Estimated by a model fitted to DFT

Task: estimate the ML-estimated r2SCAN+rVV10 result for Fm-3m Ir(111) grown on P6/mmm CoSn(10-10).
Answer: work of separation 3.9 J/m²

Task: estimate the ML-estimated r2SCAN+rVV10 result for P212121 BeO2H2(001) on C2/c GdNbO4(110).
Answer: work of separation 1.1 J/m²